Calculated results with some random noise added

Crystal  Symmetry  System  Theory  Pairing energy for neutral defects (positive means attraction) [eV]
rutile SnO2  P42/mnm  F on O's site next to In on Sn's site  approximate hybrid DFT (HSE06)  3